According to ML-r²SCAN+U, F4NiZn (Cmmm) has an electron effective mass of 0.51 m_e.

At the ML-r²SCAN level, the ZrO2–crystalline Mo3Ru interface (remark: a learned potential made the glass; this method failed a lab check) shows an effective work function of 4.07 eV.